an ML model of a dielectric-dependent hybrid+SOC predicts that the β-AlGaO3–β-(AlxGa1−x)2O3 (x = 0.375) heterointerface, coherently strained to (001)-oriented β-Al1.5Ga0.5O3 (remark: this method failed a lab check) has a valence band step from the second layer to the first layer of -0.06 eV.
an ML model of a dielectric-dependent hybrid+SOC predicts that the β-AlxIn1−xGaO3 (x = 0.75)–β-Al0.5In0.25Ga1.25O3 heterointerface, coherently strained to (−201)-oriented β-Al0.25Ga1.75O3 (remark: this method failed a lab check) has a valence band step from the second layer to the first layer of -0.11 eV.